Machine-learning estimates for possibly hypothetical materials.

## Cd2AgTlSe4 in Pmn21
ML-r2SCAN and r2SCAN+rVV10 results
electronic zero-frequency reflectivity R(0): 0.247

## TmHoS3 in Pnma
ML-HSE results
electronic zero-frequency reflectivity R(0): 0.188

## TmO2H2Br in P21/m
ML-HSE results
electronic zero-frequency reflectivity R(0): 0.090

## YPO4 in I41/amd
ML-HSE results
electronic zero-frequency reflectivity R(0): 0.071

## CrTa3P6O24 in R3
ML-HSE results
electronic zero-frequency reflectivity R(0): 0.070

## ZnBeSe2 in P-4m2
ML-HSE results
electronic zero-frequency reflectivity R(0): 0.173

## CdCsBr3 in Pm-3m
ML-r2SCAN and r2SCAN+rVV10 results
electronic zero-frequency reflectivity R(0): 0.104

## MgGeSiO5 in Pmm2
ML-HSE results
electronic zero-frequency reflectivity R(0): 0.069

## K2Na3V3O10 in C2/c
ML-HSE results
electronic zero-frequency reflectivity R(0): 0.0626

## BaO4 in P21/c
ML-r2SCAN and HSE06 results
electronic zero-frequency reflectivity R(0): 0.0597

## CrKP2Se7 in C2
ML-HSE results
electronic zero-frequency reflectivity R(0): 0.172

## Fe2AlScO6 in Pmmm
ML-r2SCAN+U and HSE06 results
electronic zero-frequency reflectivity R(0): 0.132

## C2H6N4NaO4V in C2/c
ML-HSE results
electronic zero-frequency reflectivity R(0): 0.0593

## Ca4Se3S in P-43m
ML-r²SCAN results
electronic zero-frequency reflectivity R(0): 0.096

## CaOHCl in P63mc
ML-r2SCAN and r2SCAN+rVV10 results
electronic zero-frequency reflectivity R(0): 0.0621

## CsMgBr3 in Pm-3m
ML-r2SCAN and r2SCAN+rVV10 results
electronic zero-frequency reflectivity R(0): 0.083

## Ti3SrBaO8 in Cmcm
ML-r²SCAN results
electronic zero-frequency reflectivity R(0): 0.152

## BAuO3 in Pbcm
ML-r²SCAN results
electronic zero-frequency reflectivity R(0): 0.129

## Sr2HF10P in P-1
ML-r2SCAN and r2SCAN+rVV10 results
electronic zero-frequency reflectivity R(0): 0.0317

## ZrAc2O6H2 in C2/c
ML-r²SCAN results
electronic zero-frequency reflectivity R(0): 0.104

## K8GeO6 in P63cm
ML-HSE results
electronic zero-frequency reflectivity R(0): 0.0551

## Be2Zn2HgTe5 in I-4m2
ML-r2SCAN and r2SCAN+rVV10 results
electronic zero-frequency reflectivity R(0): 0.234

## NbTiKO5 in Pnma
ML-r2SCAN+rVV10 and HSE06 results
electronic zero-frequency reflectivity R(0): 0.106

## HfScAuO5 in P1
ML-r2SCAN and HSE06 results
electronic zero-frequency reflectivity R(0): 0.137